README: all listed values are machine-learned estimates of what the stated method would give and should not be cited as calculations or measurements. Some random noise has been added.

According to estimated r2SCAN, the bulk-to-interface transfer energy (dopant energy at the best interface site minus that in the semiconductor) for substitutional Sb at the interface of Zr2Si on SiGe(110) (remark: an idealized interface) equals -1.1 eV.
At the estimated r2SCAN level, the interface segregation energy for interstitial Pt in the interfacial region of amorphous HfO2/Si3Ge(001) (remark: an idealized interface; a learned potential made the glass) is -0.9 eV.
System: an interface between Mo3Ga (relaxed from COD 4003990) and Si(001) containing the N-on-Si substitution (remark: an idealized interface); functional: estimated r2SCAN; segregation energy (energy change on moving the dopant from inside the semiconductor to its most stable interface site): about -2.2 eV.
In the case of one vanadium atom in place of a host Si atom directly beside Cr substituting for Si in SiGe, ordered as zinc blende (the real alloy is random) (remark: all defects neutral), the defect-pair binding energy from estimated HSE06 is about 1.3 eV.
Estimated r2SCAN puts the segregation energy for interstitial B at the interface of CoSi on Si(110) (remark: an idealized interface) at -3.30 eV.
In estimated r2SCAN+rVV10, the film-substrate work of separation (including relaxation, with the impurity remaining on the surface where it is more stable) associated with N-ended TaN(11-21) (ε-TaN structure) coated with Cr(110), with 2.9e14 B atoms per square centimetre at the boundary (remark: this method has passed no lab check, and failed one on pairs that react) is 3.5 J/m2.
According to estimated r2SCAN, the relaxed separation energy per unit area for an interface holding 4.8e14 Mn atoms per square centimetre between Ag(001) and MgF2(100) (rutile structure) (remark: not checked against measurements) equals 0.2 J/m2.
Question: For one Hf atom in an interstitial position added to a vacancy with two Be on neighbouring lattice sites in Si, what is the interstitial trapping energy (energy before capture minus energy after, neutral charge states throughout) in estimated HSE06? Answer: 3.5 eV.
Checked the estimated HSE06 pair binding energy for one Re atom in place of a host Zn atom and interstitial Ag on neighbouring sites in ZnO (remark: all defects neutral) and got 1.0 eV.
For the trap binding energy (last interstitial only, all species neutral, positive if trapped) of the complex formed when an interstitial Ag atom joins the In2V cluster in germanium, estimated HSE06 yields about 2.59 eV.
Estimated r2SCAN puts the segregation energy (minimum dopant energy over interface sites minus its energy within the semiconductor) for the Al interstitial at the interface between amorphous HfO2 and Si(001) (remark: an idealized interface; a learned potential made the glass) at -5.1 eV.
For reference, the estimated r2SCAN minimum segregation energy (interface minus semiconductor interior, at the most favourable site) for Ge on a host lattice site located at the Si(110)/ScAg boundary (remark: an idealized interface) is about -0.1 eV.
For reference, the estimated r2SCAN+rVV10 relaxed adhesion energy (work per area to split the interface, minimized over which surface keeps the impurity) for the W(110)/Ti-ended Mn5Si3-type Ti5Si3(0001) boundary decorated with Zr at a dose of 2.1e14 cm^-2 (remark: this method has passed no lab check, and failed one on pairs that react) is 3.5 J/m2.
Turning to the nearest-neighbour pair of the Ru_i defect and H on the Si sublattice in SiGe (F-43m) (remark: all defects neutral), the estimated HSE06 defect-defect binding energy amounts to about 2.6 eV.
For a vacant site bordered by one Sb in substitutional positions in Ge (Fd-3m) after capturing an extra Ta atom between lattice sites, we find the estimated HSE06 sequential binding energy (energy with which the preformed neutral cluster holds one further neutral interstitial) to be 3.1 eV.
Property: binding energy (drop in energy from two distant neutral defects to one neutral pair); system: substitutional Cd on the Hf site with substitutional Re on the Hf site as its nearest neighbour in HfZrO4; estimated HSE06 value: about 2.1 eV.
Result for the dopant-decorated vacancy BeV in Ge after capturing one Ni atom in an interstitial position (remark: all defects neutral), estimated HSE06 level, interstitial-to-cluster binding energy: about 2.9 eV.
Estimated HSE06 predicts the sequential binding energy (energy with which the preformed neutral cluster holds one further neutral interstitial) for a single N interstitial bound to a vacant site bordered by two Ga in substitutional positions in Ge to be 4.21 eV.
